monoclinic V<sub>2</sub>BaTeO<sub>8</sub> (P2<sub>1</sub>/c, monoclinic), Pt<sub>V</sub> defect
functional: ML-hybrid DFT (HSE06)
remark: further charges may be stable
(−1/0) defect level above the top of the valence band: 1.89 eV

Pb(001) on Zr-ended SrZrO3(010) (orthorhombic perovskite structure)
functional: ML-r2SCAN+rVV10 with HSE06 band edges
Schottky barrier Φ<sub>n</sub>: 1.96 eV

monoclinic Ca<sub>3</sub>Si<sub>8</sub>P<sub>14</sub> (P2<sub>1</sub>/c, monoclinic), (001) surface plane, from the bulk band edges
functional: ML-hybrid DFT (HSE06)
valence band maximum below the vacuum level: 5.18 eV

orthorhombic ordered Sr<sub>0.5</sub>Ca<sub>1.5</sub>Ge (Pmc2<sub>1</sub>, orthorhombic), Ga<sub>Ge</sub> defect
functional: ML-r2SCAN with HSE06 band edges
remark: further charges may be stable
(0/+1) defect level above the top of the valence band: 0.06 eV

monoclinic cobalt rhodium telluride Co<sub>5</sub>RhTe<sub>12</sub> (C2/m, monoclinic), (001) surface plane
functional: ML-DFT (r2SCAN)
γ<sub>surf</sub>: 0.22 J/m2

rhombohedral LaOF (R-3m, rhombohedral), La<sub>i</sub> defect
functional: ML-hybrid DFT (HSE06)
remark: further charges may be stable
(−1/0) defect level above the top of the valence band: 5.24 eV

monoclinic zinc titanium tin oxide ZnTi<sub>8</sub>Sn<sub>15</sub>O<sub>32</sub> (Cm, monoclinic)
functional: ML-r2SCANh
formation energy per atom: -2.16 eV per atom

Pd(001) coating on fluorite-structured ThO<sub>2</sub>(110)
functional: ML-r2SCAN+rVV10 with HSE06 band edges
Schottky barrier Φ<sub>n</sub>: 3.66 eV